Task: estimate the ML-r²SCAN+rVV10 with HSE06 band edges result for monolayer α-In2Se3 (octahedral In down) on a NiSi2(111) electrode (remark: this method failed a lab check).
Answer: barrier height ΦBn -0.4 eV

Task: estimate the ML-r²SCAN+rVV10 with HSE06 band edges result for monolayer MoS2 on Bi(01-12) (remark: this method failed a lab check).
Answer: barrier height ΦBn 0.3 eV

Task: estimate the ML-r²SCAN+rVV10 with HSE06 band edges result for monolayer phosphorene on As(01-12) (remark: this method failed a lab check).
Answer: barrier height ΦBn 0.6 eV

Q: What does ML-r²SCAN+rVV10 with HSE06 band edges give for monolayer PdSe2 on Al(100) (remark: this method failed a lab check)?
A: The barrier height ΦBn is 1.1 eV.

Task: estimate the ML-r²SCAN+rVV10 with HSE06 band edges result for monolayer phosphorene on a ZrSiSe electrode (remark: this method failed a lab check).
Answer: barrier height ΦBn 0.9 eV

Task: estimate the ML-r²SCAN+rVV10 with HSE06 band edges result for monolayer WSi2N4 on an Au(110) electrode (remark: this method failed a lab check).
Answer: barrier height ΦBn 1.3 eV

Q: What does ML-r²SCAN+rVV10 with HSE06 band edges give for monolayer MoSe2 on a Ni(100) electrode (remark: this method failed a lab check)?
A: The barrier height ΦBn is 0.8 eV.

Task: estimate the ML-r²SCAN+rVV10 with HSE06 band edges result for monolayer GaSe on a PtTe2 electrode (remark: this method failed a lab check).
Answer: barrier height ΦBn 1.0 eV

Task: estimate the ML-r²SCAN+rVV10 with HSE06 band edges result for monolayer TiS3 on a Cu(111) electrode (remark: this method failed a lab check).
Answer: barrier height ΦBn 0.2 eV

Q: What does ML-r²SCAN+rVV10 with HSE06 band edges give for monolayer ZrNCl on an Os(10-10) electrode (remark: this method failed a lab check)?
A: The barrier height ΦBn is 0.2 eV.

Q: What does ML-r²SCAN+rVV10 with HSE06 band edges give for monolayer BiOCl on an Au(100) electrode (remark: this method failed a lab check)?
A: The barrier height ΦBn is 0.0 eV.

Task: estimate the ML-r²SCAN+rVV10 with HSE06 band edges result for monolayer SnO on a Ta(100) electrode (remark: this method failed a lab check).
Answer: barrier height ΦBn 1.9 eV

Q: What does ML-r²SCAN+rVV10 with HSE06 band edges give for monolayer MoSSe (S side down) on an Al(100) electrode (remark: this method failed a lab check)?
A: The barrier height ΦBn is 0.4 eV.

Q: What does ML-r²SCAN+rVV10 with HSE06 band edges give for monolayer HfSe2 on a RuAl(110) electrode (remark: this method failed a lab check)?
A: The barrier height ΦBn is 0.3 eV.

Task: estimate the ML-r²SCAN+rVV10 with HSE06 band edges result for monolayer ZrSe2 on NbS2 (remark: this method failed a lab check).
Answer: barrier height ΦBn 1.0 eV

Q: What does ML-r²SCAN+rVV10 with HSE06 band edges give for monolayer ZrS2 on NbC(100) (remark: this method failed a lab check)?
A: The barrier height ΦBn is 0.3 eV.

Q: What does ML-r²SCAN+rVV10 with HSE06 band edges give for monolayer BiOCl on an Au(110) electrode (remark: this method failed a lab check)?
A: The barrier height ΦBn is -0.1 eV.

Task: estimate the ML-r²SCAN+rVV10 with HSE06 band edges result for monolayer InSe on a Cd(0001) electrode (remark: this method failed a lab check).
Answer: barrier height ΦBn 0.1 eV

Q: What does ML-r²SCAN+rVV10 with HSE06 band edges give for monolayer antimonene on an Au(100) electrode (remark: this method failed a lab check)?
A: The barrier height ΦBn is 0.8 eV.

Task: estimate the ML-r²SCAN+rVV10 with HSE06 band edges result for monolayer antimonene on a CoSi2(110) electrode (remark: this method failed a lab check).
Answer: barrier height ΦBn 0.8 eV

Task: estimate the ML-r²SCAN+rVV10 with HSE06 band edges result for monolayer BiOCl on a Ti(11-20) electrode (remark: this method failed a lab check).
Answer: barrier height ΦBn 0.1 eV

Task: estimate the ML-r²SCAN+rVV10 with HSE06 band edges result for monolayer WSSe (S side down) on NiSi2(111) (remark: this method failed a lab check).
Answer: barrier height ΦBn 0.5 eV

Task: estimate the ML-r²SCAN+rVV10 with HSE06 band edges result for monolayer SnSe on a Re(0001) electrode (remark: this method failed a lab check).
Answer: barrier height ΦBn 0.7 eV

Task: estimate the ML-r²SCAN+rVV10 with HSE06 band edges result for monolayer MoTe2 on a Nb2CS2 electrode (remark: this method failed a lab check).
Answer: barrier height ΦBn 1.4 eV

Q: What does ML-r²SCAN+rVV10 with HSE06 band edges give for monolayer GaTe on a CoSi2(111) electrode (remark: this method failed a lab check)?
A: The barrier height ΦBn is 1.3 eV.

Task: estimate the ML-r²SCAN+rVV10 with HSE06 band edges result for monolayer α-In2Se3 (tetrahedral In down) on an Au(111) electrode (remark: this method failed a lab check).
Answer: barrier height ΦBn 0.6 eV

Q: What does ML-r²SCAN+rVV10 with HSE06 band edges give for monolayer WSSe (S side down) on an Ag(111) electrode (remark: this method failed a lab check)?
A: The barrier height ΦBn is 0.3 eV.

Q: What does ML-r²SCAN+rVV10 with HSE06 band edges give for monolayer GaTe on a Cd(10-10) electrode (remark: this method failed a lab check)?
A: The barrier height ΦBn is 0.5 eV.

Q: What does ML-r²SCAN+rVV10 with HSE06 band edges give for monolayer WSSe (S side down) on an In(001) electrode (remark: this method failed a lab check)?
A: The barrier height ΦBn is 0.4 eV.

Q: What does ML-r²SCAN+rVV10 with HSE06 band edges give for monolayer SnSe2 on Sn(100) (remark: this method failed a lab check)?
A: The barrier height ΦBn is 0.1 eV.

Q: What does ML-r²SCAN+rVV10 with HSE06 band edges give for monolayer MoTe2 on a Nb(100) electrode (remark: this method failed a lab check)?
A: The barrier height ΦBn is 0.7 eV.

Q: What does ML-r²SCAN+rVV10 with HSE06 band edges give for monolayer ZrSe2 on a TaSe2 electrode (remark: this method failed a lab check)?
A: The barrier height ΦBn is 0.6 eV.